Task: estimate the ML-r²SCAN result for tetragonal Sn6NbCa (P4/mmm, tetragonal).
Answer: formation energy from the elements -0.12 eV per atom

Task: estimate the ML-r²SCAN+rVV10 result for a cubic TaAu3Te4(110) slab (P-43m, cubic).
Answer: ionization potential (IP) 4.65 eV